Rough figures, taken from calculations and perturbed at random

## wurtzite GaN, complex of Li occupying one Ga site and the N vacancy at nearest-neighbour separation
approximate HSE06 results
binding energy (positive if they attract) (Fermi level at mid-gap): 1.51 eV

## 4H-SiC, B at a Si site paired with a missing C atom
approximate HSE06 results
Fermi-level-dependent binding energy at mid-gap: 2.38 eV

## polar orthorhombic HfO2, complex of N at an O site and Ta at a Hf site
approximate HSE06 results
neutral complex dissociation energy: 3.77 eV

## zincite (ZnO), Sn substituting for Zn beside an In atom occupying a Zn site
approximate HSE06 results
energy gain upon In_Zn(+1) + Sn_Zn(+1) + e⁻ → In_Zn–Sn_Zn(+1): -0.07 eV

## monoclinic ZrO2 (P21/c), nearest-neighbour pair of N at a site normally held by O and Sr at a site normally held by Zr
approximate HSE06 results
binding energy (positive if they attract) (N_O(+4) + Sr_Zr(-2) → N_O–Sr_Zr(+2)): 2.37 eV

## α-Al2O3 (R-3c), Hf_Al-Zr_Al complex
approximate HSE06 results
+2/+1 level, VBM-referenced: 5.45 eV